Properties predicted by machine learning for real and hypothetical materials

compound & space group & system & functional & result \\
\hline
CaPt10Cu18Ge3 & P1 & (-331) surface & ML-RPBE & adsorption energy of OH by RPBE -0.34 eV \\
orthorhombic NdPdPt(130) surface & Cmcm, No. 63 & - & ML-r²SCAN & adsorption energy of O by r2SCAN -0.90 eV \\
trigonal La$_{2}$Zr$_{3}$Ni$_{11}$B$_{14}$(01$\bar{1}$1) surface & P$\bar{3}$m1, No. 164 & - & an ML model of the study of adsorption in HSE06 (starting from r2SCAN's structures) & adsorption energy of CO by HSE06 -1.95 eV \\
cubic Hf$_{4}$BC$_{3}$(100) surface & Pm$\bar{3}$m, No. 221 & - & an ML model of the study of adsorption in HSE06 (starting from r2SCAN's structures) & adsorption energy of H by HSE06 -0.98 eV \\
Bi3InO6 & Cmc21 & (130) surface & an ML model of the study of adsorption in HSE06+D4 (starting from r2SCAN+rVV10's structures) & adsorption energy of S by HSE06+D4 0.50 eV \\
PRhO3 & Cmcm & (001) surface & ML-r²SCAN & adsorption energy of CO by r2SCAN -1.88 eV \\
orthorhombic RaZn$_{2}$Ga$_{2}$Ir(001) surface & Pmma, No. 51 & - & ML-RPBE & adsorption energy of H by RPBE -0.13 eV \\
orthorhombic LaMnB$_{4}$(100) surface & Pbam, No. 55 & - & ML-r²SCAN & adsorption energy of H by r2SCAN -1.16 eV \\
monoclinic BaAsN(21$\bar{1}$) surface & C2/m, No. 12 & - & an ML model of the study of adsorption in HSE06 (starting from r2SCAN's structures) & adsorption energy of O by HSE06 0.00 eV \\
orthorhombic SrMg$_{4}$Au(001) surface & Pmma, No. 51 & - & ML-RPBE & adsorption energy of O by RPBE -2.05 eV \\
cubic Mn$_{3}$Al(111) surface & Pm$\bar{3}$m, No. 221 & - & ML-RPBE & adsorption energy of H by RPBE -0.64 eV \\
tetragonal V$_{3}$Si$_{2}$(201) surface & P4/mbm, No. 127 & - & ML-RPBE & adsorption energy of NH2 by RPBE -0.88 eV \\
RhInSb2 & P21/c & (10-2) surface & an ML model of the study of adsorption in HSE06 (starting from r2SCAN's structures) & adsorption energy of CO by HSE06 -1.24 eV \\
monoclinic V$_{11}$MnCN$_{5}$H$_{2}$(010) surface & Cm, No. 8 & - & ML-RPBE & adsorption energy of N by RPBE -1.90 eV \\
orthorhombic Ga$_{2}$Co(013) surface & Pnma, No. 62 & - & an ML model of the study of adsorption in HSE06+D4 (starting from r2SCAN's structures) & adsorption energy of OH by HSE06+D4 -0.50 eV \\
orthorhombic HfPtZn$_{2}$(010) surface & Cmcm, No. 63 & - & ML-RPBE & adsorption energy of H by RPBE 0.09 eV \\